Surrogate-model predictions

- orthorhombic YF3, interstitial Te diffusion, q=+2: estimated r²SCAN migration barrier 1.4 eV
- bixbyite Sc2O3, interstitial Ca diffusion, q=+2: ML-r²SCAN migration barrier 1.83 eV
- zinc blende ZnTe, interstitial Cu diffusion, q=+2: ML-HSE06 migration barrier 0.43 eV
- ordered zinc blende InGaAs2, interstitial W diffusion, q=+3: ML-predicted HSE06 migration barrier 1.46 eV